1. β-In0.25Al0.75GaO3–β-Al1.25In0.25Ga0.5O3 heterointerface, strained to β-Al1.25In0.5Ga0.25O3 (−201): an ML model of a dielectric-dependent hybrid + SOC (remark: this method failed a lab check) conduction band offset ΔE_c (positive if lower in β-Al0.75In0.25GaO3) 0.2 eV
2. Zr4Mo3C2O2 in I4/mmm: ML-DFT-r2SCAN modulus of elasticity in shear 127 GPa